Surrogate-model predictions

R-3m Bi2Se3(0001)/I-42d ZnSnAs2(110) interface by ML-estimated r2SCAN+rVV10 → work of separation 0.2 J/m²
Fm-3m Pd(111)/Fddd TiGe2(111) interface by ML-estimated r2SCAN+rVV10 → work of separation 3.5 J/m²
P4/mmm TiAl(101)/P4/nmm AgLaOS(001) interface by ML-estimated r2SCAN+rVV10 (remark: this method failed a lab check: work of separation) → work of separation 1.9 J/m²
Pm-3m SrMnO3(100)/Pnma NaMgF3(010) interface by ML-estimated r2SCAN+rVV10 → work of separation 1.9 J/m²
Imma Zn2SnO4(010) [spinel (110)]/P-4m2 InGaAs2(100) [zincblende (110)] interface by ML-estimated r2SCAN+rVV10 → work of separation 1.4 J/m²
I4/mmm TiH2(112)/Fm-3m TaC(100) interface by ML-estimated r2SCAN+rVV10 → work of separation 2.2 J/m²
R-3c Al2O3(01-12) on Pbcn MgNb2O6(010) by ML-estimated r2SCAN+rVV10 → work of separation 2.5 J/m²
Fm-3m InTe(100)/F-43m YNiSb(110) interface by ML-estimated r2SCAN+rVV10 (remark: this method failed a lab check: work of separation) → work of separation 1.2 J/m²
Fm-3m PrN(100) on I-4 Cu2ZnSnSe4(001) by ML-estimated r2SCAN+rVV10 → work of separation 1.3 J/m²
Im-3m Nb(100) on P6/mmm SrPd5(0001) by ML-estimated r2SCAN+rVV10 → work of separation 4.7 J/m²
P63/mmc Zn(0001) on R3m Sb2TeSe2(0001) by ML-estimated r2SCAN+rVV10 (remark: this method failed a lab check: work of separation) → work of separation 0.4 J/m²
P4/mmm FePd(101)/F-43m NiMnSb(110) interface by ML-estimated r2SCAN+rVV10 → work of separation 2.8 J/m²
P63/mmc Tm(0001)/P63/mmc Ti3AlC2(0001) interface by ML-estimated r2SCAN+rVV10 → work of separation 3.3 J/m²
molybdenum disilicide-structured MoSi2(110)–Pb(111) interface by ML-estimated r2SCAN+rVV10 (remark: this method has passed no lab check, and failed one on pairs that react) → work of separation 1.4 J/m²
P-421c Pd4Se(100) on Pnma YFeO3(001) by ML-estimated r2SCAN+rVV10 (remark: this method failed a lab check: work of separation) → work of separation 1.9 J/m²
Cmc21 Sr2Nb2O7(010)/Pnma SrSnO3(001) interface by ML-estimated r2SCAN+rVV10 → work of separation 1.2 J/m²
P63/mcm Y5Si3(0001)/R-3c Al2O3(0001) interface by ML-estimated r2SCAN+rVV10 (remark: this method failed a lab check: work of separation) → work of separation 2.7 J/m²
Cmcm ZrTe5(010)/R-3m RbTmO2(0001) interface by ML-estimated r2SCAN+rVV10 (remark: this method failed a lab check: work of separation) → work of separation 0.3 J/m²
Cmcm ZrGe2(021)/P6/mmm YGa2(0001) interface by ML-estimated r2SCAN+rVV10 → work of separation 2.6 J/m²
Fm-3m Cu(111) on Pmmn RuB2(001) by ML-estimated r2SCAN+rVV10 → work of separation 3.3 J/m²
P63/mmc Be(10-10) on R-3m Sr2NBr(10-11) by ML-estimated r2SCAN+rVV10 (remark: this method failed a lab check: work of separation) → work of separation 0.8 J/m²
Pm-3m LaSn3(100)/Pnma Ni2Ge(100) interface by ML-estimated r2SCAN+rVV10 → work of separation 2.2 J/m²
Fm-3m ErAs(100)/Pm-3m BaNbO3(100) interface by ML-estimated r2SCAN+rVV10 → work of separation 2.2 J/m²
P-62m TaN(10-11)/Fd-3m LaRh2(110) interface by ML-estimated r2SCAN+rVV10 → work of separation 3.2 J/m²
P4/mcc TaTe4(100)/R-3m Ba3P2O8(0001) interface by ML-estimated r2SCAN+rVV10 (remark: this method failed a lab check: work of separation) → work of separation 0.3 J/m²
Immm V3B4(001)/Fm-3m CaO(100) interface by ML-estimated r2SCAN+rVV10 (remark: this method failed a lab check: work of separation) → work of separation 0.8 J/m²
Ibam Ti6Ge5(010)/P4/mmm TaRu(101) interface by ML-estimated r2SCAN+rVV10 → work of separation 3.6 J/m²
I4/mcm Cr5B3(112)/Im-3m V(100) interface by ML-estimated r2SCAN+rVV10 → work of separation 5.6 J/m²
I41md TaAs(001)/I41/amd Mo2N(101) interface by ML-estimated r2SCAN+rVV10 → work of separation 4.5 J/m²
P6/mmm ScB2(10-11)/R-3m B6As(10-11) interface by ML-estimated r2SCAN+rVV10 (remark: this method failed a lab check: work of separation) → work of separation 2.3 J/m²
C2/m Ni3Sn4(100)/R-3m Ba2NF(10-14) interface by ML-estimated r2SCAN+rVV10 (remark: this method failed a lab check: work of separation) → work of separation 1.8 J/m²
P4/mmm TaRu(110)/Pm-3m MgAg(100) interface by ML-estimated r2SCAN+rVV10 → work of separation 2.9 J/m²